Calculated results with some random noise added

HfO2 [Pca21], C_O-Sr_Hf complex by approximate HSE06 → defect-pair binding energy for C_O(0) + Sr_Hf(-2) → C_O–Sr_Hf(-2) 0.7 eV